crystal & functional & remark & valence offset (film less substrate) [eV] \\
\hline
P3₂21 SiO₂ (101̄1) with a P3̄m1 Ba₃MgNb₂O₉ (112̄0) overlayer, lattice match 3 & ML-r2SCAN+rVV10 with HSE06 band edges & - & 1.51 \\
I4/mmm Bi₂O₂Se (103) with an I4₁/a CaWO₄ (001) overlayer & ML-r2SCAN+rVV10 with HSE06 band edges & - & -2.90 \\
P6₃mc AlN (112̄0) with a Fm3̄m NaF (100) overlayer & ML-r2SCAN+rVV10 with HSE06 band edges & - & -4.70 \\
Pa3̄ PtP₂ (100) with a R3̄m Ba₃As₂O₈ (011̄2) overlayer & ML-r2SCAN+rVV10 with HSE06 band edges & - & -3.06 \\
Pnma LaCrO₃ (001) with a Pnma SrHfO₃ (010) overlayer & ML-r2SCAN+rVV10 with HSE06 band edges & - & -1.02 \\
R3̄m SmSI (0001) with a Pm3̄m ScF₃ (110) overlayer & ML-r2SCAN+rVV10 with HSE06 band edges & 4f levels left out & -5.57 \\
P3̄m1 SnS₂ (0001) with a 6H SiC (0001)B overlayer & ML-r2SCAN+rVV10 with HSE06 band edges & - & 0.77 \\
I4̄2m Cu₂CdSiTe₄ (001) with a P4mm PbTiO₃ (100) overlayer & ML-r2SCAN+rVV10 with HSE06 band edges & - & -1.38 \\
P4mm PbTiO3(100) on P41212 SiO2(101) & ML-r2SCAN+rVV10 with HSE06 band edges & - & 2.13 \\
Pa3̄ SrN₂O₆ (110) with a F4̄3m ZnS (110) overlayer & ML-r2SCAN+rVV10 with HSE06 band edges & - & 3.18 \\
I4₁/amd In₂S₃ (001) with a P6₃/mmc MoSe₂ (0001) overlayer & ML-r2SCAN+rVV10 with HSE06 band edges & - & 0.98 \\
R-3m Ba3Nb2O8(01-12) on P63mc GaN(10-10) & ML-r2SCAN+rVV10 with HSE06 band edges & - & -1.80 \\
P6₃/m LaBr₃ (112̄0) with a Fm3̄m Mg₂Ge (110) overlayer & ML-r2SCAN+rVV10 with HSE06 band edges & - & 3.68 \\
P-31m InSiTe3(0001) on 4H SiC(0001)A & ML-r2SCAN+rVV10 with HSE06 band edges & - & 1.31 \\
F4̄3m BP (100) with a Pm3̄m KTaO₃ (110) overlayer & ML-r2SCAN+rVV10 with HSE06 band edges & - & -3.16 \\
Fm3̄m GeTe (110) with a R3̄m RbLaS₂ (101̄4) overlayer & ML-r2SCAN+rVV10 with HSE06 band edges & - & -1.94 \\